Estimated by a model fitted to DFT

HfO₂ (001) (Pbca) with a cubic TaC (100) overlayer | ML-predicted r²SCAN+rVV10 (remark: this method failed a lab check: work of separation) | separation work: 1.86 J m⁻²
tetragonal V₈N (100) with a cubic LiZn (100) overlayer | ML-predicted r²SCAN+rVV10 | separation work: 2.7 J m⁻²
rhombohedral RbHoSe₂ (0001) with a cubic Ta (110) overlayer | ML-predicted r²SCAN+rVV10 (remark: this method failed a lab check: work of separation) | separation work: 0.28 J m⁻²
Pm-3m TbHg(110) on P63/mmc Ti3AlC2(0001) | ML-predicted r²SCAN+rVV10 | separation work: 3.1 J m⁻²
monoclinic Ni₃Sn₄ (100) with a tetragonal Sn (100) overlayer | ML-predicted r²SCAN+rVV10 | separation work: 2.18 J m⁻²
cubic Ti₃AlN (100) with a cubic Nb (100) overlayer | ML-predicted r²SCAN+rVV10 | separation work: 3.6 J m⁻²
cubic PtP₂ (110) with a rhombohedral LaCuO₃ (01-12) overlayer | ML-predicted r²SCAN+rVV10 (remark: this method failed a lab check: work of separation) | separation work: 3.4 J m⁻²
hexagonal PdTe (10-10) with a tetragonal Pd₄S (100) overlayer | ML-predicted r²SCAN+rVV10 | separation work: 2.17 J m⁻²
Ca(111) on Mg-ended MgB2(0001) (aluminium diboride structure) | ML-predicted r²SCAN+rVV10 (remark: this method has passed no lab check, and failed one on pairs that react) | ideal work of separation (W_sep): 1.3 J m⁻²
Pm-3m TiRu(100) on R-3m KPrS2(10-14) | ML-predicted r²SCAN+rVV10 (remark: this method failed a lab check: work of separation) | separation work: 1.76 J m⁻²
cubic Ni (111) with a cubic Rh (111) overlayer | ML-predicted r²SCAN+rVV10 | separation work: 4.51 J m⁻²
orthorhombic GeS (100) with a tetragonal MgH₂ (100) overlayer | ML-predicted r²SCAN+rVV10 | separation work: 0.27 J m⁻²
R32 Ni3S2(10-11) on Pm-3m ScAl3(111) | ML-predicted r²SCAN+rVV10 | separation work: 2.08 J m⁻²
hexagonal LaBr₃ (10-10) with an orthorhombic CaCl₂ (110) overlayer | ML-predicted r²SCAN+rVV10 | separation work: 0.32 J m⁻²
cubic Bi₂Ir₂O₇ (100) with a hexagonal Ru (0001) overlayer | ML-predicted r²SCAN+rVV10 | separation work: 1.96 J m⁻²
rhombohedral B₆As (01-12) with a cubic GaSb (110) overlayer | ML-predicted r²SCAN+rVV10 | separation work: 1.35 J m⁻²
orthorhombic ZnSb (100) with an orthorhombic Pd₃Te₂ (010) overlayer | ML-predicted r²SCAN+rVV10 (remark: this method failed a lab check: work of separation) | separation work: 1.1 J m⁻²
cubic TiIr₃ (110) with a rhombohedral Y₂C (0001) overlayer | ML-predicted r²SCAN+rVV10 | separation work: 3.83 J m⁻²
tetragonal CoSn₂ (110) with a tetragonal Hf₃Te₂ (001) overlayer | ML-predicted r²SCAN+rVV10 | separation work: 0.42 J m⁻²
tetragonal InGaSb₂ (001) [zincblende (100)] with a cubic HfN (100) overlayer | ML-predicted r²SCAN+rVV10 (remark: this method failed a lab check: work of separation) | separation work: 1.53 J m⁻²
cubic Cu (110) with a cubic Li (100) overlayer | ML-predicted r²SCAN+rVV10 | separation work: 2.19 J m⁻²
cubic Cr (100) with a hexagonal Cr₂AlC (10-10) overlayer | ML-predicted r²SCAN+rVV10 | separation work: 2.83 J m⁻²
Pbam Ru5Si3(110) on Cmc21 BaMgF4(010) | ML-predicted r²SCAN+rVV10 (remark: this method failed a lab check: work of separation) | separation work: 0.78 J m⁻²
cubic Co₂FeAl (111) with a trigonal TiSe₂ (0001) overlayer | ML-predicted r²SCAN+rVV10 | separation work: 1.59 J m⁻²